Formula & Symmetry & Functional & Hole effective mass [m_e] \\
\hline
C$_{14}$H$_{26}$InO$_6$ & P$\bar{1}$, triclinic & ML-r2SCAN+rVV10 & 13.7 \\
BaLaMgAsO$_6$ & P$\bar{1}$, triclinic & ML-r²SCAN & 2.55 \\
MnInVF$_6$ & C2, monoclinic & ML-r2SCAN+U & 5.2 \\
Bi2CdSiO6 & Pbcn & ML-r²SCAN & 2.47 \\
C$_{12}$H$_{26}$Cl$_2$Br$_2$O$_2$ & P$\bar{1}$, triclinic & ML-r2SCAN+rVV10 & 9.1 \\
Bi$_2$Sn$_2$S$_5$ & P$\bar{3}$m1, trigonal & ML-r²SCAN & 0.49 \\
Zn$_4$Bi$_6$O$_{13}$ & I$\bar{4}$3m, cubic & ML-r²SCAN & 5.5 \\
Bi5V2O12 & C2 & ML-r2SCAN+U & 8.7 \\
Sr3ZnSi2 & P21/c & ML-r²SCAN & 1.56 \\
Ba2SrAl2As4 & C2/m & ML-r2SCAN+rVV10 & 0.61 \\
C$_{11}$H$_{10}$BrN$_3$O & P$\bar{1}$, triclinic & ML-r2SCAN+rVV10 & 7.8 \\
CsCuS3 & C2/c & ML-r2SCAN+rVV10 & 2.98 \\
Se$_{15}$H$_7$BI$_4$F$_2$O$_2$ & C2/c, monoclinic & ML-r2SCAN+rVV10 & 2.31 \\
Ta$_4$CoH$_{24}$C$_{17}$O$_8$ & C2, monoclinic & ML-r2SCAN+rVV10 & 17.9 \\
Mo$_4$I$_3$Br$_8$NO$_4$ & P$\bar{1}$, triclinic & ML-r2SCAN+rVV10 & 2.98 \\
Rb2CdBr4 & Pnma & ML-r2SCAN+rVV10 & 2.34 \\
SrCdSeS & R3m, rhombohedral & ML-r2SCAN+rVV10 & 0.85 \\
C$_{12}$H$_{12}$CuN$_2$O$_7$S & P$\bar{1}$, triclinic & ML-r2SCAN+rVV10 & 14.0 \\
Nd$_3$S$_2$Br$_5$ & P6$_3$, hexagonal & ML-r2SCAN+rVV10 & 2.52 \\
Ba2Ca3Ag10Br20 & P21/c & ML-r2SCAN+rVV10 & 2.24 \\
TiC$_5$ONH$_5$I$_2$ & C2/c, monoclinic & ML-r2SCAN+rVV10 & 2.35 \\
barium hydroxide & P2$_1$/c, monoclinic & ML-r²SCAN & 5.2 \\
YH$_2$Cl & P$\bar{3}$m1, trigonal & ML-r2SCAN+rVV10 & 0.36 \\
C$_{12}$H$_{16}$CuN$_4$S$_4$ & P$\bar{1}$, triclinic & ML-r2SCAN+rVV10 & 10.6 \\
C$_{13}$H$_9$BrF$_5$N & Pc, monoclinic & ML-r2SCAN+rVV10 & 9.2 \\
Na$_3$Ca$_2$PaO$_6$ & Pm$\bar{3}$m, cubic & ML-r²SCAN & 2.16 \\
Rb$_2$KMg$_2$F$_7$ & I4/mmm, tetragonal & ML-r2SCAN+rVV10 & 7.9 \\
ordered Ba$_{0.5}$Sr$_{0.5}$GaF$_5$ & Cc, monoclinic & ML-r²SCAN & 21.1 \\
CuNpSiS$_4$ & Fmmm, orthorhombic & ML-r²SCAN & 3.7 \\
MgSbS$_2$Cl & C2/m, monoclinic & ML-r2SCAN+rVV10 & 1.43 \\
Cs$_2$PuBr$_2$Cl$_4$ & C2/m, monoclinic & ML-r2SCAN+rVV10 & 4.1 \\
Ba$_3$MnPu$_2$O$_9$ & P$\bar{1}$, triclinic & ML-r²SCAN & 3.9 \\